- 1L InSe/NiAl(110): ML-r2SCAN+rVV10 with HSE06 band edges (remark: this method failed a lab check) n-type barrier height 0.49 eV
- CaMn2N2 (space group I4/mmm): ML-DFT-PBEsol resistivity ρ at 300 K 66 uOhm cm
- amorphous As oxynitride with 40% N: ML-DFT-r2SCAN (remark: a learned potential made the glass) predicted E_g (with band tails) 2.30 eV
- Ge2TaO6(0001) (space group P-31m): ML-DFT-r2SCAN E_surf 0.55 J/m2
- SnTeS in bilayer form: ML-r2SCAN+rVV10 (remark: this method failed a lab check) reversible work of separation per unit interface area 0.267 J/m2
- NbYRa2O6 (space group I4/m): ML-r2SCAN and HSE06 low-frequency dielectric constant 42.6
- Ti11TlGeB8 (space group Im-3): ML-DFT-r2SCAN plasma energy ħω_p (r2SCAN) 2.41 eV
- AgPtNi2 (space group P4/mmm): ML-DFT-r2SCAN predicted bandgap 0.00 eV